Estimated by a model fitted to DFT

- Nb<sub>3</sub>Sn(100) [Pm-3n] on a Ta<sub>2</sub>AlC(0001) [P6<sub>3</sub>/mmc] substrate: surrogate r2SCAN+rVV10 work of separation 4.5 J/m²
- P4/mbm Hf3Ge2(100) on P63/mmc Mo2GaC(0001): surrogate r2SCAN+rVV10 work of separation 4.3 J/m²
- I41/amd TbPO4(110) on R-3m CuInO2(01-12): surrogate r2SCAN+rVV10 work of separation 0.9 J/m²
- P-62m Pd2Si(0001) on P63/mcm Ti5Si3(0001): surrogate r2SCAN+rVV10 work of separation 3.7 J/m²
- Yb(110) [Fm-3m] on a ZrRu(110) [Pm-3m] substrate: surrogate r2SCAN+rVV10 work of separation 2.2 J/m²
- Zr(0001)/anatase-type TiO<sub>2</sub>(101): surrogate r2SCAN+rVV10 (remark: this method failed a lab check: a work of adhesion's change between two substrates) work of separation 2.7 J/m²
- RbGeI<sub>3</sub>(100) [Pm-3m] on a BaZrO<sub>3</sub>(100) [Pm-3m] substrate: surrogate r2SCAN+rVV10 work of separation 0.6 J/m²
- Sb<sub>2</sub>Te(0001) [P-3m1] on a PbTi<sub>3</sub>O<sub>7</sub>(101) [P2<sub>1</sub>/m] substrate: surrogate r2SCAN+rVV10 (remark: this method failed a lab check: work of separation) work of separation 0.3 J/m²
- Nb<sub>3</sub>Ge(110) [Pm-3n] on a ZnSnSb<sub>2</sub>(110) [I-42d] substrate: surrogate r2SCAN+rVV10 (remark: this method failed a lab check: work of separation) work of separation 2.9 J/m²
- Al(111)/Ti-terminated Ti<sub>2</sub>SC(0001): surrogate r2SCAN+rVV10 (remark: this method has passed no lab check, and failed one on pairs that react) work of separation 3.7 J/m²
- PaAs(100) [Fm-3m] on a CaS(100) [Fm-3m] substrate: surrogate r2SCAN+rVV10 (remark: this method failed a lab check: work of separation) work of separation 1.5 J/m²
- CuMnAs(001) [P4/nmm] on a Si(100) [Fd-3m] substrate: surrogate r2SCAN+rVV10 (remark: this method failed a lab check: work of separation) work of separation 3.5 J/m²
- R-3m Y2C(0001) on F-43m GaSb(110): surrogate r2SCAN+rVV10 (remark: this method failed a lab check: work of separation) work of separation 2.1 J/m²
- Bi<sub>4</sub>Se<sub>3</sub>(0001) [R-3m] on a ZrB<sub>2</sub>(0001) [P6/mmm] substrate: surrogate r2SCAN+rVV10 work of separation 3.1 J/m²
- P63/mmc Os(0001) on P63/mmc NiSb(10-11): surrogate r2SCAN+rVV10 work of separation 3.3 J/m²
- Ce(001)/ZrC(110): surrogate r2SCAN+rVV10 (remark: this method has passed no lab check, and failed one on pairs that react) work of separation 3.7 J/m²
- MgSc<sub>2</sub>S<sub>4</sub>(110) [Fd-3m] on an YF<sub>3</sub>(010) [Pnma] substrate: surrogate r2SCAN+rVV10 work of separation 0.7 J/m²
- Pm-3n V3Sb(100) on Fm-3m PbSe(100): surrogate r2SCAN+rVV10 (remark: this method failed a lab check: work of separation) work of separation 1.8 J/m²
- I4/mmm In(001) on P63/mmc MnTe(10-10): surrogate r2SCAN+rVV10 (remark: this method failed a lab check: work of separation) work of separation 0.5 J/m²
- ZnGeP<sub>2</sub>(110) [I-42d] on an Y<sub>3</sub>TaO<sub>7</sub>(100) [C222<sub>1</sub>] substrate: surrogate r2SCAN+rVV10 work of separation 0.9 J/m²
- SmRh(100) [Pm-3m] on a Nd<sub>2</sub>O<sub>3</sub>(0001) [P-3m1] substrate: surrogate r2SCAN+rVV10 (remark: this method failed a lab check: work of separation) work of separation 1.7 J/m²
- TaRu(110) [P4/mmm] on a Pd(110) [Fm-3m] substrate: surrogate r2SCAN+rVV10 work of separation 4.9 J/m²
- Tb(10-11) [P6<sub>3</sub>/mmc] on a Hf<sub>2</sub>N<sub>2</sub>S(0001) [P-3m1] substrate: surrogate r2SCAN+rVV10 (remark: this method failed a lab check: work of separation) work of separation 3 J/m²
- LiC(101) [Immm] on a ScF<sub>3</sub>(110) [Pm-3m] substrate: surrogate r2SCAN+rVV10 work of separation 0.4 J/m²